A fitted model's guesses for real and hypothetical materials (not first-principles results):

Crystal; Symmetry; Method; ħω_p [eV]
InIr5Y6; Cmmm; ML-r²SCAN; 3.73